Throughout this document, values are a machine-learned model's estimates of what the named functional would produce, not calculations or measurements. Some random noise has been added.

Here the total binding energy for a vacancy decorated with three Al and one C on adjacent substitutional sites in Ge (remark: all defects neutral) is given by estimated HSE06 as 1.35 eV.
Estimated HSE06 neutral-pair binding energy for one Zn atom in an interstitial position paired with one N atom in an interstitial position at nearest-neighbour distance in Ge (Fd-3m): about 1.9 eV.
The pair binding energy (neutral charge states, negative if unbound) for substitutional Hf directly beside substitutional Sr in silicon, according to estimated HSE06, is 2.9 eV.
Within the estimated HSE06 approximation, the pair dissociation energy (energy needed to split the neutral pair into isolated neutral defects) for Ag at a site normally held by Si adjacent to a single O interstitial in silicon takes the value 0.1 eV.
According to estimated HSE06, the binding energy (energy released when two neutral defects form a neutral pair) for interstitial F and the As_Si substitutional defect on neighbouring sites in SiGe, ordered as zinc blende (the real alloy is random) equals 1.5 eV.
We consider a single Cl interstitial attached to the TeV complex in silicon, for which the estimated HSE06 capture energy (drop in energy on adding one neutral interstitial to the neutral cluster) is about 3.65 eV.
The table lists the estimated HSE06 neutral complex binding energy for the 1NN complex of the Re_Si substitutional defect with one Nb atom in place of a host Ge atom in SiGe, ordered as zinc blende (the real alloy is random) as 2.19 eV.
Note on the vacancy-centred SbV cluster in Ge (Fd-3m) after capturing an extra S atom between lattice sites: interstitial binding energy (relative to the existing neutral cluster and a distant neutral interstitial, positive if bound) with estimated HSE06 is about 3.23 eV.
We consider the Se2GeV cluster in Si, for which the estimated HSE06 total binding energy (neutral cluster relative to all its separate neutral parts, positive if bound) is 6.18 eV.
The estimated HSE06 value of the total vacancy-dopant binding energy for a dopant-vacancy complex of composition BiIn2V in silicon (remark: all defects neutral) is 5.2 eV.
The estimated HSE06 data give the pair dissociation energy (energy needed to split the neutral pair into isolated neutral defects) for a complex of a single Ru interstitial and the As-on-Si substitution at nearest-neighbour separation in SiGe, ordered as zinc blende (the real alloy is random) as 0.31 eV.
Estimated HSE06 predicts the neutral binding energy (referenced to the two isolated neutral defects, positive if pairing is favoured) for the 1NN complex of P occupying one Si site with a single Li atom replacing Si in SiGe to be about 1.55 eV.
In the estimated HSE06 description of the defect in Ge (Fd-3m) made by adding interstitial Al to the vacancy-dopant cluster Ga3V, the attachment energy (one extra neutral interstitial joining a neutral cluster, positive if bound) is about 4.3 eV.
